Estimates for ideal, clean interfaces

RbLaSe2 (10-14) (R-3m) covered by MgPd (110) (Pm-3m) was studied in estimated r2SCAN+rVV10 (remark: this method failed a lab check: work of separation), where its ideal work of separation (W_sep) equals 0.91 J/m^2.